Q: What does ML-hybrid DFT (HSE06) give for F₁₆H₁₂Cu₂HgI₄N₂S (C2/c, no. 15)?
A: The estimated band gap is 2.80 eV.

Task: estimate the ML-r²SCAN+rVV10 result for hexagonal Tb (0001) on top of trigonal MgCl₂ (0001) (remark: this method failed a lab check).
Answer: work of separation 0.30 J/m²

Task: estimate the ML-r²SCAN+rVV10 with HSE06 band edges result for Ni (001)/SrF₂ (110).
Answer: electron barrier 3.69 eV

Q: What does ML-r²SCAN+rVV10 with HSE06 band edges give for the emplectite BiCuS₂ (001)/orthorhombic Ag₂SiO₃ (011) heterojunction?
A: The valence offset (film less substrate) is 0.33 eV.